| Compound | Symmetry | Case | Theory | Result |
|---|---|---|---|---|
| PtOsZn₂(100) slab | Pmmn, No. 59 | - | ML-RPBE | N adsorption energy (RPBE) 0.1 eV |
| CoNiSi₄(101̄4) slab | R3̄m, No. 166 | - | ML-r²SCAN | ΔE_H* (r2SCAN) -0.3 eV |
| Y₂Pt₈As(010) slab | Amm2, No. 38 | - | an ML model of the study of adsorption in HSE06+D4 (starting from r2SCAN's structures) | E_ads(O) from HSE06+D4 -0.1 eV |
| PbTb₅Te₄(001) slab | I4/m, No. 87 | - | an ML model of the study of adsorption in HSE06+D4 (starting from r2SCAN's structures) | ΔE_ads(OH) at the HSE06-D4 level -1.4 eV |
| Mg₅In₃(201) slab | Pbam, No. 55 | - | ML-RPBE | O adsorption energy (RPBE) -1.6 eV |
| HfGeO4 | P42/mnm | (101) surface | an ML model of the study of adsorption in HSE06+D4 (starting from r2SCAN's structures) | E_ads(Cl) from HSE06+D4 0.8 eV |
| BiCuTe(0001) slab | P3̄m1, No. 164 | - | ML-BEEF-vdW, on RPBE's structures | adsorption energy ΔE_H calculated with the BEEF-vdW functional 0.8 eV |
| Na₄Bi₂O₅(121̄) slab | P1̄, No. 2 | - | an ML model of the study of adsorption in HSE06 (starting from r2SCAN's structures) | HSE06 ΔE_ads(H) 0.4 eV |
| ordered HfGe₀.₂₅Si₁.₇₅(001) slab | P1̄, No. 2 | - | ML-RPBE | H adsorption energy (RPBE) -0.1 eV |
| Y3Li | Pnma | (010) surface | an ML model of the study of adsorption in HSE06+D4 (starting from r2SCAN's structures) | E_ads(O) from HSE06+D4 -3.8 eV |
| MgZrRhAl(110) slab | F4̄3m, No. 216 | - | an ML model of the study of adsorption in HSE06 (starting from r2SCAN's structures) | HSE06 ΔE_ads(H) -0.9 eV |
| V2W3O12 | Cmm2 | (010) surface | an ML model of the study of adsorption in HSE06+D4 (starting from r2SCAN's structures) | E_ads(H) from HSE06+D4 -0.5 eV |